Estimated by a model fitted to DFT

| compound | space group | system | method | E_bind (Ta_Hf• + Niᵢ•• ⇌ (Ta_Hf–Niᵢ)•••, > 0 is attractive) [eV] |
|---|---|---|---|---|
| monoclinic HfO2 | P21/c | Ta on Hf's site next to interstitial Ni | estimated DFT-HSE06 | -0.38 |